* rhombohedral In7P5Te3 in No. 160, P_{Te} center, in the growth that favours it most: ML-r²SCAN+rVV10 with HSE06 band edges (remark: further charges may be stable) formation energy with the Fermi level at midgap 0.32 eV
* monoclinic Ga2Sr3O6 in No. 15: ML-HSE06, on the structure from r²SCAN+U high-frequency dielectric constant 3.16
* orthorhombic WZr16Mn15N32 in No. 25: ML-r2SCAN B0 206 GPa
* trigonal Ru2SnMnO8 in No. 147: ML-HSE06 predicted band gap 0.86 eV